Estimates, from a fitted model

# ML-estimated fundamental band gap [eV]; ML-estimated atomic volume [Å³]; ML-estimated Debye temperature [K]
K10 P10 Pt3 S36: 2.2, 26, 197
Al0.5In0.5N: 2.9, 12.6, 557
Mn1 N2 Sn1: 1.3, 12.1, 476
Al3 S6 Tb1: 2.9, 21, 348
Cl6 K2 Rb1 V1: 2.5, 28, 188
CsTb2Tl0.8Ag2.2Se5: 1.6, 27, 179
P4 Zn1: 1.1, 18.6, 400
K0.05Na0.95InTe2O6: 4.1, 14.9, 285
Ge1 In2 Mg1 Se6: 2.1, 27, 200
R3m CdAl3.88Bi0.12P4Se: 1.9, 22, 370
RuS1.2O0.8: 1.4, 12.9, 513
Cu2 Mn1 O6 P2: 3.2, 11.9, 363
AlGeTe3: 1.2, 30, 185
P3 Pt1 Sn3: 0.58, 21, 294
F2: 6.1, 15.2, 157
IrIn0.6Sb1.4: 0.33, 22, 238
Na3SbTe4: 1.1, 32, 133
Te17.95S0.05O49: 3.0, 12.5, 412
Ba1 Cs1 P1 S4: 4.0, 29, 180
Al1 Ho1 O4: 5.7, 10.7, 557
Cs3 S11 Sb2 Tb1: 2.2, 30, 171
Ca1 Mo1 O6 Pb2: 2.8, 15.1, 267
Ir0.98Ru0.02Se2: 0.9, 19.3, 241
K1 La1 S1 Se1: 3.4, 30, 244